Rough figures, taken from calculations and perturbed at random

With approximate HSE06, we obtain for the complex formed by a sulfur-for-oxygen substitution and a tungsten-for-hafnium substitution (S(O)–W(Hf)) in monoclinic HfO2 (space group P21/c) (remark: a level of S_O–W_Hf may be missing) a binding energy of the complex for S(O) (q = 0) + W(Hf) (q = 0) ⇌ (S(O)–W(Hf)) (q = 0) (positive if bound) of 0.48 eV.
Calculations on Ga on Si's site next to Si on C's site in 4H-SiC (space group P63mc) with approximate HSE06 (remark: Ga_Si–Si_C can rearrange into a lower defect) yield an Ec − ε(0/1-) of 1.9 eV.
With approximate HSE06, we obtain for the complex formed by a nitrogen-site vacancy and an interstitial hydrogen atom (V(N)–H(i)) in AlN (remark: at or just beyond a band edge in HSE06) an ε(2-/3-) − Ev of 5.85 eV.
With approximate HSE06, we obtain for migration of the indium interstitial in GaN (3+ charge state) (remark: In r2SCAN a form with the displaced host atom further from the guest, or the host further rearranged, lies up to 0.3 eV below the lowest compact form) an energy barrier for migration within the (0 0 1) plane of 1.08 eV.
Calculations on the complex formed by a nitrogen-for-oxygen substitution and a zirconium-for-gallium substitution (N(O)–Zr(Ga)) in beta-Ga2O3 with approximate HSE06 yield a binding energy of the complex for N(O) (q = +1) + Zr(Ga) (q = +1) ⇌ (N(O)–Zr(Ga)) (q = +2) (positive if bound) of -0.65 eV.